Rough figures, taken from calculations and perturbed at random

Compound  System  Theory  Energy of the 0/-1 transition above the valence band top [eV]
monoclinic HfO2  substitutional indium on the hafnium sublattice  approximate HSE06  0.35